Estimates, from a fitted model

# ML-estimated mean atomic volume [Å³]; ML-estimated highest zone-center phonon frequency [wavenumbers]
Ba2HoNi3O7 13.2 623
FLi2O3P 11.4 1200
Li2PtP2O7 (Imma) 11.9 1132
C6CdF2Hg3N6S6 19.9 2077
Br3F6InSr3 19.3 459
CeRu2S9Sr3 (P63/mmc) 22 413
Cl5HLa4Te3 27 554
Be4O21Sr5Yb8 12.4 810